Crystal  Space group  Functional  Permittivity at 633 nm (ε2)
Zr2Ni3AgAl2 intermetallic  P21/c  ML-r2SCAN  19.9
CaYAlSc3  Fmmm  ML-r2SCAN  14.9
Ti15AlSiPt4  Cmmm  ML-r2SCAN  25.2
gold zinc antimonide (Au6ZnSb)  P4/mmm  ML-r2SCAN  17.0
Sr3CaRh  C2/m  ML-r2SCAN  8.4
strontium copper germanide (Sr2CuGe2)  C2/m  ML-r2SCAN  14.0
Y2La6BC  Cm  ML-r2SCAN  19.2
La3Nb9Fe14Ni7 intermetallic  Pmm2  ML-r2SCAN  26.6
BaCa2Sc2Cu2  Amm2  ML-r2SCAN  10.5
Ca6Sc3Ga10Ge2Rh2  C2/m  ML-r2SCAN  19.6
PdInPt2 intermetallic  Fm-3m  ML-r2SCAN  18.3
Ba3Sb4Ge16  I4/mmm  ML-r2SCAN  18.7
CaNi2SbP  I4mm  ML-r2SCAN  12.2
Ga3NiPd4Pt3Au  P-4m2  ML-r2SCAN  20.5
Sc2V2Co4RuRh2  P4/mmm  ML-r2SCAN  35.6
aluminum palladium antimonide (AlPdSb)  F-43m  ML-r2SCAN  13.8
Sc5RhTe4  I4/mmm  ML-r2SCAN+rVV10  5.9
CaIr2Ti2 intermetallic  I4/mmm  ML-r2SCAN  15.8
Pd2AuV2 intermetallic  Cmc21  ML-r2SCAN  26.8
MgRhGa2 intermetallic  P21/c  ML-r2SCAN  21.1
OsBi6Se3S2  C2/m  ML-r2SCAN  17.3
Hf6SeSn2  P-62m  ML-r2SCAN  24.2
Pt4Pd intermetallic  Immm  ML-r2SCAN  21.2
LuOs4Ga8  I4/mmm  ML-r2SCAN  12.3
Mo2Ru2Si2N  I4mm  ML-r2SCAN  25.5
Ga2RuPt intermetallic  Fm-3m  ML-r2SCAN  17.3
Sc3Mg2Al  P4/mmm  ML-r2SCAN  19.6
Hf2GeZn3  P6/mmm  ML-r2SCAN  21.7
Zn24GaAg6Pd intermetallic  Pmm2  ML-r2SCAN  26.1
MgIr7Ge2  I4/mmm  ML-r2SCAN  27.1
YZrRe2Os2 intermetallic  C2/m  ML-r2SCAN  30.0
CaRhNi3 intermetallic  Imma  ML-r2SCAN  20.7